compound	symmetry	functional	result
Ba7La14Hf7Co2P29	P42/mmc	ML-r²SCAN	plasma frequency 1.32 eV
V4TcRu	Cmmm	ML-r²SCAN	plasma frequency 5.34 eV
Y3Mn2CrB8	Cmcm	ML-r²SCAN	unscreened plasma frequency ω_p from the r²SCAN functional 1.77 eV
Rh3NiHf2	Pm	ML-r²SCAN	plasma frequency 3.30 eV
CoPt9Ga2	P4/mmm	ML-r²SCAN	plasma frequency 3.96 eV
Y11Mg9Zn4	Cmmm	ML-r²SCAN	plasma frequency 2.28 eV
LaIr2SnAs	P4/nmm	ML-r²SCAN	plasma frequency 3.53 eV
Sr4Y8Zn3Au3C2N2	Cm	ML-r2SCAN+rVV10	plasma frequency 1.89 eV